Surrogate-model predictions

Calculations on an Al–Mg defect pair (Al(In)–Mg(In)) in InGaZnO4 (P2/m) (atomically ordered alloy) with surrogate HSE06 (remark: shallow levels aren't counted) yield a transition level above valence band (0/-1) of 0.62 eV.

With ML-HSE06, we obtain for a Ca–Na defect pair (Ca(Zr)–Na(i)) in baddeleyite (ZrO2) a binding energy (positive if they attract) (between neutral defects) of 3.94 eV.

Calculations on a Te–Y defect pair (Te(O)–Y(Hf)) in monoclinic HfO2 with estimated HSE06 (remark: shallow levels aren't counted) yield a transition level above valence band (+7/+5) of 0.6 eV.

Calculations on a Mg–W defect pair (Mg(Al)–W(Al)) in AlN with ML-predicted HSE06 yield a binding energy (positive if they attract) (between neutral defects) of 3.84 eV.

With estimated HSE06, we obtain for a Li–N defect pair (Li(Si)–N(O)) in low quartz (SiO2) a binding energy (positive if they attract) (Fermi level at the conduction band's bottom) of -2.56 eV.

With ML-HSE06, we obtain for a F–Mg defect pair (F(O)–Mg(La)) in A-type La2O3 a binding energy (positive if they attract) (F_O(-1) + Mg_La(-1) → F_O–Mg_La(-2)) of 0.26 eV.

With ML-HSE06, we obtain for a Mo–Sn defect pair (Mo(Ga)–Sn(Ga)) in monoclinic Ga2O3 a binding energy (positive if they attract) (between neutral defects) of -0.03 eV.

Calculations on Al on Y's site next to As on O's site in cubic Y2O3 (Ia-3) with surrogate HSE06 yield a binding energy (positive if they attract) (Fermi level at mid-gap) of 1.31 eV.